Output of a DFT surrogate for materials that may not exist (not first-principles results)

crystal, theory, minimum distance across the interface d_min [angstrom]
Fd-3m ZrMo2(111) on P63/mmc InSe(0001), ML-r2SCAN+rVV10, 2.52
P42/mnm SnO2(100) on Cc Cu2GeS3(010), ML-r2SCAN+rVV10, 1.80
bcc Ra(100) on top of trigonal NiTe2(0001), ML-r2SCAN+rVV10, 3.34
hexagonal WN(10-12) on top of α-Ge3N4(10-10), ML-r2SCAN+rVV10, 1.87
R-3m Y2C(0001) on P6322 BaAl2O4(10-10), ML-r2SCAN+rVV10, 2.28
"orthorhombic Ag2GeO3(001) on top of orthorhombic CoAsS(100), coincidence cell 4", ML-r2SCAN+rVV10, 1.84
"rhombohedral Tl2O(0001) on top of fcc Cu(100), coincidence cell 4", ML-r2SCAN+rVV10, 2.62
orthorhombic Si2N2O(110) on top of tetragonal TaMoN(001), ML-r2SCAN+rVV10, 1.86
"trigonal MgO2H2(0001) on top of hexagonal ZnO(0001)B, coincidence cell 3", ML-r2SCAN+rVV10, 1.66
"body-centered tetragonal In(101) on top of fcc Cu(111), coincidence cell 3", ML-r2SCAN+rVV10, 2.59
"P63/mmc Ru(0001) on Pm-3m NbO(100), fit 2", ML-r2SCAN+rVV10, 2.46
Fm-3m MgO(100) on P63/mmc AgAlO2(11-20), ML-r2SCAN+rVV10, 1.99
P-6m2 TaN(11-20) on Pnnm PtO2(110), ML-r2SCAN+rVV10, 1.94
chalcopyrite CuAlTe2(001) on top of cubic InAs(110), ML-r2SCAN+rVV10, 2.44
trigonal Hf2N2S(0001) on top of α-ZnAl2S4(100), ML-r2SCAN+rVV10, 1.92
cubic ScSe(100) on top of tetragonal Bi2O2Te(112), ML-r2SCAN+rVV10, 2.03
P3121 Se(10-10) on Fd-3m Mg2GeO4(110), ML-r2SCAN+rVV10, 2.22
tetragonal SnO2(101) on top of trigonal SnSe2(0001), ML-r2SCAN+rVV10, 2.95
trigonal TiTe2(0001) on top of tetragonal NbAs(001), ML-r2SCAN+rVV10, 2.75
rhombohedral Sr2NI(10-11) on top of rhombohedral Ba3As2O8(0001), ML-r2SCAN+rVV10, 2.82
Pm-3m CoGa(110) on Fm-3m CsH(100), ML-r2SCAN+rVV10, 2.24
tetragonal Mo3B2(100) on top of hexagonal BaAgSb(0001), ML-r2SCAN+rVV10, 2.68
Fm-3m Ca(110) on R-3m Bi2Te3(0001), ML-r2SCAN+rVV10, 2.93
"F-43m AlSb(111)B on P63/mmc SrCuAs(0001), fit 2", ML-r2SCAN+rVV10, 2.62
cubic ZnS(110) on top of rhombohedral Sr2NBr(10-14), ML-r2SCAN+rVV10, 1.96
tetragonal BiOCl(001) on top of bcc Nb(111), ML-r2SCAN+rVV10, 2.50
tetragonal FePt(101) on top of trigonal GeO2(10-11), ML-r2SCAN+rVV10, 1.91
cubic CsBr(110) on top of cubic AlSb(110), ML-r2SCAN+rVV10, 2.51
hcp Tl(10-11) on top of cubic LaRh2(111), ML-r2SCAN+rVV10, 2.74
tetragonal CuAlSe2(110) on top of trigonal Pr2O2Se(0001), ML-r2SCAN+rVV10, 1.73
P-3m1 MgAl2C2(0001) on Pnma Co2Si(001), ML-r2SCAN+rVV10, 1.93
tetragonal Nb4O5(100) on top of rhombohedral CuAlO2(01-12), ML-r2SCAN+rVV10, 1.88